Formula, Symmetry, Method, Estimated E_g [eV]
Hf₃NiSe, Cmcm, ML-r²SCAN, 0.00
Al₂In₁₂PdPt₆, Cmme, ML-r²SCAN, 0.00